# Learned estimates of DFT results

Crystal & Symmetry & Case & Theory & Remark & Result \\
\hline
Fm-3m Ir(111) on R-3 ZnSnF6(01-12) & - & - & ML-r2SCAN+rVV10 with HSE06 band edges & this method failed a lab check & barrier height Φ$_{Bn}$ 0.5 eV \\
Li10Au3Ge4GaAl2As10 & C222 & (051) surface & ML-DFT-r2SCAN & - & valence band maximum below the vacuum level 4.3 eV \\
TiN (001) on IrO$_{2}$ (100) (rutile structure) & - & - & ML-r2SCAN+rVV10 & this method failed a lab check & work of separation (WoS) 3.2 J/m² \\
amorphous Hf95Sr5 oxide & - & - & ML-r2SCAN+rVV10 & a learned potential made the glass & energy of formation -3.7 eV atom⁻¹ \\
IrSe2 & P42/mnm & Se migration by the vacancy mechanism, path: the easiest & ML-r2SCAN on a learned potential's paths & - & diffusion barrier 2.0 eV \\
Sb$_{2}$SSe$_{2}$ & #166 & - & ML-r2SCAN+rVV10 & without LO-TO splitting & top zone-centre optical mode 245 1/cm \\
Ag$_{4}$Rb$_{2}$O$_{3}$ & #12 & - & ML-DFT-r2SCAN & - & electron effective mass m* 0.9 mₑ \\
Mo$_{2}$V$_{2}$O$_{11}$ & #2 & - & ML-DFT-r2SCAN & - & electronic dielectric permittivity ε$_{el}$ (r2SCAN meta-GGA) 5.9 \\
W$_{4}$LaSi$_{2}$(010) surface & #65 & - & ML-DFT-r2SCAN & - & electron work function 2.1 eV \\
tetragonal TaO$_{2}$ (100)/stannite Cu$_{2}$CdSnTe$_{4}$ (101) interface & - & - & ML-r2SCAN+rVV10 with HSE06 band edges & this method failed a lab check & barrier height Φ$_{Bn}$ 0.1 eV \\
interface of YGaO$_{3}$ with PbTiO$_{3}$ on KTaO$_{3}$(001) & - & - & an ML model of a dielectric-dependent hybrid with spin–orbit coupling & this method failed a lab check & CBO (PbTiO$_{3}$ − YGaO$_{3}$) -2.0 eV \\
TcIn$_{2}$Ti$_{6}$ & #225 & - & ML-DFT-r2SCAN & - & formation energy -0.2 eV atom⁻¹ \\